Estimated by a model fitted to DFT

At the surrogate r2SCAN+rVV10 level, the P6/mmm ThIr5 (10-10)/R-3m NaInS2 (10-14) interface (remark: this method failed a lab check: work of separation) shows an ideal work of separation (W_sep) of 1.91 J m⁻².

According to surrogate r2SCAN+rVV10, the Fd-3m LaRu2 (111)/Fm-3m ScAs (100) interface has an ideal work of separation (W_sep) of 1.66 J m⁻².

According to surrogate r2SCAN+rVV10, the Cmcm ZrSi (001)/F-43m CuI (110) interface (remark: this method failed a lab check: work of separation) has an ideal work of separation (W_sep) of 1.32 J m⁻².

According to surrogate r2SCAN+rVV10, the CuZn (110)/Ti-ended Ti5Si3 (10−11) interface (remark: this method has passed no lab check, and failed one on pairs that react) has a separation work of 3.08 J m⁻².

At the surrogate r2SCAN+rVV10 level, the P63/mmc MoTe2 (0001)/Fd-3m ZnAl2S4 (111) interface shows an ideal work of separation (W_sep) of 0.62 J m⁻².

At the surrogate r2SCAN+rVV10 level, the Pnnm Pd2B (010)/P63/mmc AlTi4N3 (0001) interface shows an ideal work of separation (W_sep) of 4.23 J m⁻².

According to surrogate r2SCAN+rVV10, Pm-3m TmTl(110) on P63/mmc Ti(10-11) has an ideal work of separation (W_sep) of 2.83 J m⁻².

According to surrogate r2SCAN+rVV10, the Fm-3m Co (100)/Pm-3m Ca3SnO (100) interface (remark: this method failed a lab check: work of separation) has an ideal work of separation (W_sep) of 1.02 J m⁻².